1. PdCu2Se2Ti2 (Amm2): ML-r2SCAN elastic shear modulus 41.4 GPa
2. Ni3Mo/amorphous Al2O3 interface, interfacial oxygen 4.5 nm⁻²: ML-r2SCAN (remark: a learned potential made the glass) W_sep (unrelaxed) 2.13 J/m2
3. In2Si2O7 (P21/m), (101) surface: ML-r2SCAN surface energy per unit area 1.04 J/m2
4. P42/mnm CrO2(100) on I-42m Zr3GeO8(001): ML-r2SCAN+rVV10 (remark: this method failed a lab check) interface separation energy 1.90 J/m2
5. BaSnS3 (Imma): ML-r2SCAN (remark: without LO-TO splitting) ω_max(Γ) 352 cm^-1
6. Fe9Sn (I4/m), (121) surface: ML-r2SCAN surface energy per unit area 2.07 J/m2
7. C22Li24Ni2O16 (P-1): ML-r2SCAN+rVV10 average electron effective mass 2.9 m_0
8. a-SiTaAlOxNy (Si:Ta:Al = 69:17:14, O:N = 76:24): ML-HSE06 (remark: a learned potential made the glass) estimated electronic band gap taking tail states into account 3.67 eV